Surrogate-model predictions

Q: What does ML-estimated hybrid DFT (HSE06) give for the Zn_Ga–Zr_Ga pair in IGZO (space group P2/m) (an ordered alloy) (remark: shallow levels aren't counted)?
A: The transition level above valence band (+1/0) is 0.26 eV.

Q: What does ML-predicted hybrid DFT (HSE06) give for the Ni_Hf–V_O pair in hafnia (space group Pca2_1) (remark: shallow levels aren't counted)?
A: The transition level above valence band (+2/0) is 1.27 eV.

Task: estimate the estimated hybrid DFT (HSE06) result for the Li_Al–C_i pair in w-aluminum nitride (remark: shallow levels aren't counted).
Answer: transition level above valence band (0/-1) 3.07 eV

Q: What does ML-hybrid DFT (HSE06) give for interstitial Be next to interstitial vanadium (V, which isn't a vacancy) in wurtzite GaN (space group P63mc) (remark: shallow levels aren't counted)?
A: The transition level above valence band (+2/+1) is 2.75 eV.

Q: What does surrogate hybrid DFT (HSE06) give for the Ca_Zr–Sn_Zr pair in monoclinic zirconium dioxide (remark: shallow levels aren't counted)?
A: The transition level above valence band (0/-2) is 1.38 eV.

Q: What does surrogate hybrid DFT (HSE06) give for the Re_C–Si_C pair in carbon (space group Fd-3m) (remark: shallow levels aren't counted)?
A: The transition level above valence band (+1/0) is 3.93 eV.

Q: What does ML-estimated hybrid DFT (HSE06) give for Al on Si's site next to O on Si's site in 4H-SiC (space group P63mc) (remark: shallow levels aren't counted)?
A: The transition level above valence band (0/-1) is 1.68 eV.

Task: estimate the estimated hybrid DFT (HSE06) result for the Mg_In–Sc_In pair in c-indium(III) oxide (remark: shallow levels aren't counted).
Answer: transition level above valence band (0/-1) 0.93 eV

Q: What does ML-predicted hybrid DFT (HSE06) give for the As_O–Ti_Al pair in α-aluminum oxide (space group R-3c) (remark: shallow levels aren't counted)?
A: The transition level above valence band (+1/0) is 2.72 eV.

Q: What does ML-predicted hybrid DFT (HSE06) give for Pt on Si's site next to interstitial Cu in diamond cubic Si (space group Fd-3m) (remark: shallow levels aren't counted)?
A: The transition level above valence band (0/-1) is 0.84 eV.